{"formula": "film of Ta3B4 on H-terminated diamond (110)", "xc": "ML-r²SCAN", "interface energy [J/m²]": 1.95}
{"formula": "film of Zr2Rh on InGaAs2 (001)", "xc": "ML-r²SCAN", "interface energy [J/m²]": -0.48}